Estimated by a model fitted to DFT

According to ML-HSE06, the first-neighbour pair formed by substitutional C on the Si site and an extra Cr atom between lattice sites in 4H-SiC has a fixed-charge binding energy for C_Si(0) + Cr_i(+2) → C_Si–Cr_i(+2) of 1.63 eV. At the ML-predicted HSE06 level, Zr on Zn's site next to interstitial H in zinc-blende ZnTe shows a fixed-charge binding energy (q = -1) of 0.39 eV.